Estimated by a model fitted to DFT

| Crystal | Space group | Case | Functional | Remark | Result |
|---|---|---|---|---|---|
| wurtzite BeO | P6₃mc | Be-Na pair (Be_O–Naᵢ) | surrogate HSE06 hybrid DFT | shallow levels aren't counted | (+1/0) thermodynamic transition level above the valence band edge 4.27 eV |
| wurtzite GaN | P63mc | As on N's site next to interstitial Ni | surrogate HSE06 hybrid DFT | shallow levels aren't counted | (+2/+1) thermodynamic transition level above the valence band edge 0.91 eV |
| HfZrO4 | Pc | Ca on Zr's site next to Na on Zr's site, an ordered alloy | ML-HSE06 hybrid DFT | shallow levels aren't counted | (0/−1) thermodynamic transition level above the valence band edge 0.91 eV |
| zinc blende SiC | - | P-vacancy pair (P_Si–V_C) | ML-HSE06 hybrid DFT | shallow levels aren't counted | (+2/+1) thermodynamic transition level above the valence band edge 1.04 eV |
| Si | - | complex of a substitutional vanadium dopant and Li at an interstitial site | ML-HSE06 hybrid DFT | shallow levels aren't counted | (+2/+1) thermodynamic transition level above the valence band edge 0.16 eV |
| zinc blende ZnS | F4̄3m | Ga-N pair (Ga_Zn–Nᵢ) | ML-estimated HSE06 hybrid DFT | shallow levels aren't counted | (+2/+1) thermodynamic transition level above the valence band edge 0.22 eV |
| alpha-quartz SiO2 | P3221 | Al on Si's site next to N on O's site | surrogate HSE06 hybrid DFT | shallow levels aren't counted | (+3/+2) thermodynamic transition level above the valence band edge 0.53 eV |
| Si₂N₂O | Cmc2₁ | Cu-F pair (Cu_Si–F_O) | estimated HSE06 hybrid DFT | shallow levels aren't counted | (+1/0) thermodynamic transition level above the valence band edge 0.34 eV |
| AlN | - | C-N pair (C_Al–Nᵢ) | estimated HSE06 hybrid DFT | shallow levels aren't counted | (+3/+2) thermodynamic transition level above the valence band edge 0.45 eV |
| cubic In₂O₃ | - | Re-W pair (Re_In–W_In) | surrogate HSE06 hybrid DFT | shallow levels aren't counted | (+6/+4) thermodynamic transition level above the valence band edge 1.22 eV |
| Cu2O | Pn-3m | Mo on Cu's site next to Y on Cu's site | ML-predicted HSE06 hybrid DFT | shallow levels aren't counted | (+2/+1) thermodynamic transition level above the valence band edge 0.97 eV |
| monoclinic ZrO₂ | - | Mn-Ni pair (Mn_Zr–Niᵢ) | ML-predicted HSE06 hybrid DFT | shallow levels aren't counted | (+4/+3) thermodynamic transition level above the valence band edge 0.39 eV |